Surrogate-model predictions

* P42/mnm germanium dioxide (110) covered by Cmce cobalt digermanide (110): ML-r2SCAN+rVV10 (remark: this method failed a lab check: work of separation) interface separation energy 1.4 J/m2
* I41/amd LuPO4(100) on Fddd BaAu2P4(011): ML-r2SCAN+rVV10 interface separation energy 0.8 J/m2
* Fd-3m silicon(110) covered by P63/mmc lanthanum(0001): ML-r2SCAN+rVV10 (remark: this method failed a lab check: work of separation) interface separation energy 2.93 J/m2
* P42/mmc platinum(II) sulfide (100) covered by Fd-3m germanium(111): ML-r2SCAN+rVV10 interface separation energy 1.82 J/m2